Calculated results with some random noise added

{"compound": "α-Al2O3", "space_group": "R-3c", "system": "vacant O site immediately neighbouring the V_O defect", "method": "approximate HSE06", "binding energy of the pair in charge state +4 [eV]": -1.21}
{"compound": "wurtzite AlN", "system": "Ge_Al-V_Al pair", "method": "approximate HSE06", "remark": "v_Al can rearrange into a lower defect", "fixed-charge binding energy for Ge_Al(+1) + v_Al(-2) → Ge_Al–v_Al(-1) [eV]": 1.44}
{"compound": "silicon", "system": "nearest-neighbor pair of tellurium at a silicon site and a tin atom occupying a silicon site", "method": "approximate HSE06", "binding energy (positive if they attract) (Sn_Si(0) + Te_Si(+1) → Sn_Si–Te_Si(+1)) [eV]": 0.53}
{"compound": "wurtzite GaN", "system": "Mg_Ga substitutional defect with substitutional In on the Ga site as its nearest neighbour", "method": "approximate HSE06", "pair binding energy for a Fermi level at the conduction band's bottom [eV]": 0.26}
{"compound": "ferroelectric orthorhombic HfO2", "system": "N on O's site next to Sr on Hf's site", "method": "approximate HSE06", "binding energy (positive if they attract) (N_O(-1) + Sr_Hf(-2) → N_O–Sr_Hf(-3)) [eV]": -1.15}
{"compound": "monoclinic Ga2O3", "system": "C_O-S_O complex", "method": "approximate HSE06", "remark": "C_O–S_O(+6) may not be converged; the host may rearrange around C_O–S_O(+6); C_O(+5) may not be converged; S_O(+4) may not be converged; the host may rearrange around S_O(+4)", "binding energy for E_F pinned at the host's own trapped hole's level [eV]": -3.03}
{"compound": "4H-SiC", "system": "B_Si-Mg_Si pair", "method": "approximate HSE06", "remark": "B_Si–Mg_Si can rearrange into a lower defect", "binding energy (positive if they attract) (B_Si(0) + Mg_Si(+1) → B_Si–Mg_Si(+1)) [eV]": 1.09}
{"compound": "cubic BN", "system": "Mg-on-B substitution as a nearest neighbour of the S_N substitutional defect", "method": "approximate HSE06", "energy released by the reaction Mg_B(-1) + S_N(+1) → Mg_B–S_N(0) [eV]": -0.15}
{"compound": "monoclinic ZrO2", "system": "H_i interstitial beside substitutional Ta on the Zr sublattice", "method": "approximate HSE06", "binding energy of the complex formed via Ta_Zr(+1) + H_i(+1) → Ta_Zr–H_i(+2) [eV]": -0.3}
{"compound": "antiferrodistortive SrTiO3", "system": "Mg-on-Ti substitution immediately neighbouring Na substituting for Sr", "method": "approximate HSE06", "remark": "sensitive to the host's soft mode; the perfect host can distort, which the reference lacks", "association energy for Mg_Ti(-2) + Na_Sr(-1) → Mg_Ti–Na_Sr(-3) [eV]": -0.06}
{"compound": "alpha-quartz SiO2", "space_group": "P3221", "system": "C on Si's site next to a vacancy of O", "method": "approximate HSE06", "remark": "some electrons of C_Si(-2) may be the host's own; the host may rearrange around C_Si(-2)", "fixed-charge binding energy (q = -2) [eV]": 1.55}
{"compound": "zinc-blende GaAs", "system": "Ga_As-O_As complex", "method": "approximate HSE06", "remark": "the host may rearrange around O_As(-1)", "binding energy (Fermi level at the conduction band's bottom) [eV]": 0.29}
{"compound": "zinc-blende SiGe", "system": "1NN complex of a single B atom replacing Ge with the V_Si defect, an ordered alloy", "method": "approximate HSE06", "binding energy (positive if they attract) (B_Ge(-1) + v_Si(+1) → B_Ge–v_Si(0)) [eV]": 0.55}
{"compound": "ZrSiO4", "space_group": "I41/amd", "system": "nearest-neighbor pair of substitutional N on the O sublattice and La substituting for Zr", "method": "approximate HSE06", "remark": "La_Zr–N_O(+5) may not be converged; the host may rearrange around La_Zr–N_O(+5); N_O(+5) can rearrange into a lower defect; N_O(+5) may not be converged; the host may rearrange around N_O(+5)", "pair binding energy (La_Zr(0) + N_O(+5) → La_Zr–N_O(+5)) [eV]": 1.28}
{"compound": "cubic GaP", "system": "single Cd atom replacing Ga with substitutional Zn on the Ga site as its nearest neighbour", "method": "approximate HSE06", "complex binding energy, Cd_Ga(-1) + Zn_Ga(-1) + 2 h⁺ → Cd_Ga–Zn_Ga(0) [eV]": 0.57}
{"compound": "cubic diamond (C)", "system": "Al atom occupying a C site next to As replacing a C atom", "method": "approximate HSE06", "binding energy evaluated at the valence band's top [eV]": 0.07}
{"compound": "zinc-blende InP", "system": "single H interstitial and Zn occupying one In site side by side", "method": "approximate HSE06", "binding energy of the neutral pair [eV]": 2.26}
{"compound": "cubic In2O3", "system": "Ga substituting for In next to a Ti_In substitution", "method": "approximate HSE06", "Fermi-level-dependent binding energy at mid-gap [eV]": 0.47}
{"compound": "anatase TiO2", "system": "Nb substituting for Ti next to the Ti vacancy", "method": "approximate HSE06", "remark": "the host may rearrange around Nb_Ti–v_Ti(0); the host may rearrange around v_Ti(0)", "binding energy of the neutral pair [eV]": 2.19}
{"compound": "sinoite (Si2N2O)", "system": "nearest-neighbor pair of a vacancy on the O site and Al substituting for Si", "method": "approximate HSE06", "binding energy (positive if they attract) (Al_Si(-1) + v_O(0) → Al_Si–v_O(-1)) [eV]": 0.25}
{"compound": "beta-Si3N4", "system": "first-neighbour pair formed by the Ti_Si substitutional defect and B on the Si sublattice", "method": "approximate HSE06", "association energy for B_Si(-1) + Ti_Si(-1) → B_Si–Ti_Si(-2) [eV]": -0.19}